Rough figures, taken from calculations and perturbed at random

crystal; symmetry; system; method; remark; result
Si; -; (Zn_Si + Si_i) complex; approximate HSE; "Zn_Si–Si_i(+1) has rearranged away from the named sites; Zn_Si–Si_i(0) has rearranged away from the named sites"; donor level (1+/0) above E_v 0.71 eV
wurtzite AlN; P63mc; S on N's site next to a vacancy of N; approximate HSE; -; double donor level (2+/1+) above E_v 3.15 eV
HfZrO4; Pc; Al on Zr's site next to La on Hf's site, an ordered alloy; approximate HSE; the host may rearrange around Al_Zr–La_Hf(0); transition level (0/2-) above E_v 1.63 eV
alpha-quartz SiO2; P3_221; (Va_O + Va_Si) complex; approximate HSE; v_O–v_Si(-2) may not be converged; double acceptor level (1-/2-) above E_v 4.36 eV